Estimates, from a fitted model

# ML-estimated thermal conductivity [W/(m K)]; ML-estimated bulk modulus [GPa]; ML-estimated melting temperature T_m [K]
ScBr3 1.70, 15.5, 1009
BiBr6NaRb2 0.355, 16.0, 839
Sr0.05Ca3.95DyB3S10 1.29, 49.4, 1336
KY(SO4)2 2.47, 46.8, 1133
GeC 536, 198, 2030
ScO2 11.3, 197, 2196
RbBaSb [P-62m] 0.77, 20.9, 1242
VAg3Se4 0.75, 23.9, 943
monoclinic BaB6H8O14 [P2_1/c] 2.15, 36.8, 682
Cu5Se4Br2O12 2.12, 36.3, 873
Ga5AgS8 1.92, 48.5, 1325
K2PtS0.1Se1.9 1.38, 34.5, 1048
Sr0.6Ba0.4Sn2S5 0.75, 36.7, 1186
K9CeP4 0.99, 20.8, 1048
TbV6Te8 1.82, 61, 1592
VPdSn 4.35, 122, 1343
AsCuLi2 4.22, 53, 1223
V0.04Ti0.96O 6.0, 202, 2316
CsBiTe2 0.57, 26.2, 1031
Zr0.66Ti0.34CoSb 12.3, 133, 1817
Ba3Ti2Co2Br4O19 1.24, 52, 1110
Ca5Ni3Sb3As4 9.9, 56, 1328
Nd2CuS4 1.27, 76, 1567
RbInTe2 0.94, 17.4, 1044
Na2KI3 1.10, 14.6, 838
Cu0.95Ag0.05GaTe2 4.49, 49.4, 1080
ordered Mo0.25W0.75Cl6 1.21, 11.6, 422
MgIn2SiS6 1.28, 39.6, 1289
Cs4MnHg2Cl2O4 0.66, 27.8, 881
Ti0.9Co0.5Bi0.5Pb0.1O3 1.58, 118, 1462
Sr2Sb2OsSe7 0.64, 37.5, 1106
Na6Bi4O9 1.79, 37.9, 1038